Estimated by a model fitted to DFT

* P63/mmc Zr2InN(0001) on P63/mmc Ta4AlC3(0001): ML-r²SCAN+rVV10 work of separation 4.34 J/m²
* α2-Ti₃Al(202̄1)/bcc tantalum(110) interface: ML-r²SCAN+rVV10 work of separation 4.24 J/m²
* Pnma PtGe(101) on C2/m PaOBr3(10-1): ML-r²SCAN+rVV10 (remark: this method failed a lab check: work of separation) work of separation 0.38 J/m²
* B2 HoRh(110)/β-Mn-type Mo₃Al₂C(110) interface: ML-r²SCAN+rVV10 work of separation 3.42 J/m²